crystal, symmetry, case, functional, remark, result
Ge2ON2(110) [Cmc2_1]/Nb5N6(0001) [P6_3/mcm], -, -, ML-r²SCAN+rVV10, this method failed a lab check, ideal work of separation 2.69 J/m2
monolayer HfS2 in contact with Zn(10-10), -, -, ML-r²SCAN+rVV10 with HSE06 band edges, this method failed a lab check, n-SBH 0.29 eV
Bi3GeZr5, #193, (10-10)-oriented surface, ML-r²SCAN, -, meta-GGA (r2SCAN) adsorption energy for *O -2.83 eV
Al2BPd6, #87, -, ML-r²SCAN, -, bulk modulus B_0 172 GPa
"interface of AgNbO3 with PbZrO3, pseudomorphic on PbSnO3(001)", -, -, an ML model of a dielectric-dependent hybrid + SOC, this method failed a lab check, conduction band offset ΔE_c (positive if lower in AgNbO3) 1.27 eV
Ni(001) on a WC-terminated W2C(110) (ζ-Fe2N type) substrate, -, -, ML-r²SCAN+rVV10, this method failed a lab check, ideal work of separation 4.61 J/m2
Te31Se24As21Si14Sb10 glass, -, -, ML-r²SCAN+D3, a learned potential made the glass, ΔE_form -0.06 eV/atom
"Bi2O3-ZrO2-Al2O3 glass (27.6 mol% ZrO2 and 9.5 mol% Al2O3, balance Bi2O3)", -, -, ML-r²SCAN+rVV10, a learned potential made the glass, per-atom formation energy -1.93 eV/atom
amorphous Si63La21Y16 oxide, -, -, ML-r²SCAN, a learned potential made the glass, predicted bandgap energy with band tails included 4.58 eV
Nb3Os5P2, #127, -, ML-r²SCAN, -, formation enthalpy -0.41 eV/atom
BiNa2SbSe4, #8, "Bi_i, at the chemical potential limit most favorable to the defect", ML-r²SCAN with HSE06 band edges, further charges may be stable, formation energy (E_F = E_g/2) 1.70 eV
Se68Sb19S13 glass, -, -, ML-r²SCAN+D3, a learned potential made the glass, ΔE_form -0.02 eV/atom
amorphous Y35Hf27Si23Zr15 oxynitride with 49% N, -, -, ML-r²SCAN with HSE06's shift, a learned potential made the glass; this method failed a lab check, predicted optical band gap E_g from the Tauc plot 3.51 eV
ThNi2, Fd-3m, -, ML-r²SCAN, -, modulus of elasticity in shear 42.0 GPa
"TlBiS2(01-12) [R-3m]/Ge(100) [Fd-3m], lattice match 2", -, -, ML-r²SCAN+rVV10 with HSE06 band edges, -, valence band offset ΔE_v (positive if lower in Ge) -0.71 eV
AlCs3O7Ru2, #15, "(010)-oriented surface, from the bulk band edges", ML-r²SCAN, -, IP 2.92 eV